About these data: all values are estimated by a machine-learned model of the named method and are neither calculated nor measured. Some random noise has been added.

With exchange and correlation described by ML-HSE06, the neutral complex binding energy for O substituting for S next to the Co adatom in monolayer WS2 is 0.2 eV.
What does ML-r2SCAN give for the bulk-to-interface transfer energy (dopant energy at the best interface site minus that in the semiconductor) of the Os/Si(110) interface with Bi at a site normally held by Si (remark: an idealized interface)? -0.7 eV.
For the first-neighbour pair formed by Cr on the Ge sublattice and interstitial B in SiGe (F-43m) (remark: all defects neutral), the defect-pair binding energy expected from ML-HSE06 is 2.8 eV.
Estimated separation energy per unit area (after relaxation, impurity kept on the side that minimizes the energy) for the Ir(111)-on-ilmenite-type ZnTiO3(0001) interface carrying H impurities at 7.9e14 cm⁻² (remark: not checked against measurements) (ML-r2SCAN): 0.4 J/m2.
The ML-r2SCAN number for the energy of segregation (dopant at the optimal interface site minus dopant in the semiconductor) of the Li_i defect at the junction of Ta2C and Ge(111) (remark: an idealized interface) is about -0.5 eV.
The ML-HSE06 number for the pair binding energy (neutral charge states, negative if unbound) of the nearest-neighbour configuration of substitutional Bi on the N site and Bi occupying one N site in cubic BN is 0.39 eV.
The ML-r2SCAN value of the relaxed adhesion energy (work per area to split the interface, minimized over which surface keeps the impurity) for the Sn(100)/Li3PO4(110) (lithiophosphate structure) interface with Ti impurities at 6.9e14 cm⁻² (remark: not checked against measurements) is 0.1 J/m2.
